Machine-learning estimates, not calculations

crystal  theory  remark  result
I4/mmm NbGa3(001) on a P-3m1 MgO2H2(0001) substrate  ML-r2SCAN+rVV10  this method failed a lab check: work of separation  work of interfacial separation 0.34 J/m²
W(110) on V-ended SrVO3(001) (cubic perovskite structure)  ML-r2SCAN+rVV10  this method has passed no lab check, and failed one on pairs that react  work of separation (WoS) 3.13 J/m²
Pm-3m BaMoO3(110) on Im-3m Cr(100)  ML-r2SCAN+rVV10  -  work of interfacial separation 1.78 J/m²
Cmcm ScGe(111) on an I41/a SrMoO4(101) substrate  ML-r2SCAN+rVV10  this method failed a lab check: work of separation  work of interfacial separation 0.71 J/m²
P4/mmm CuAu(001) on a P-42m AgIn5Se8(001) substrate  ML-r2SCAN+rVV10  this method failed a lab check: work of separation  work of interfacial separation 1.39 J/m²
P-31m Ta2N(10-10) on a Pm-3n W(100) substrate  ML-r2SCAN+rVV10  -  work of interfacial separation 6.05 J/m²
Fm-3m SrCl2(111) on a Pnma SrCaSn(001) substrate  ML-r2SCAN+rVV10  -  work of interfacial separation 0.49 J/m²
I41/amd YSi2(101) on a R-3m Ba2NF(10-14) substrate  ML-r2SCAN+rVV10  this method failed a lab check: work of separation  work of interfacial separation 1.27 J/m²
Pnma CaSnO3(010) on a R-3m Al4C3(0001) substrate  ML-r2SCAN+rVV10  -  work of interfacial separation 1.75 J/m²
P-3m1 Ta2C(01-11) on a Pnnm OsP2(001) substrate  ML-r2SCAN+rVV10  this method failed a lab check: work of separation  work of interfacial separation 3.47 J/m²
P63/mmc Be(0001) on P4/mmm MnPd(101)  ML-r2SCAN+rVV10  -  work of interfacial separation 3.21 J/m²
Fm-3m VN(100) on a Fd-3m Bi2Ru2O7(100) substrate  ML-r2SCAN+rVV10  -  work of interfacial separation 1.44 J/m²
Ni(001) on B-ended MoB2(0001) (rhombohedral MoB2 structure)  ML-r2SCAN+rVV10  this method has passed no lab check, and failed one on pairs that react  work of separation (WoS) 4.83 J/m²
R-3c ScBO3(10-11) on P21/c SrBiO3(10-1)  ML-r2SCAN+rVV10  -  work of interfacial separation 1.02 J/m²
Fm-3m NdSe(100) on a Pm-3m PrCd(100) substrate  ML-r2SCAN+rVV10  -  work of interfacial separation 1.38 J/m²
P-6m2 ZrTe(10-10) on a P63/mmc SrAgP(10-10) substrate  ML-r2SCAN+rVV10  this method failed a lab check: work of separation  work of interfacial separation 0.57 J/m²